# Surrogate-model predictions for real and hypothetical materials

With ML-r2SCAN+rVV10, we obtain for Ta₅Si₃ (101) (I4/mcm) covered by ScS (100) (Fm3̄m) (remark: this method failed a lab check) a W_sep of 2.1 J/m².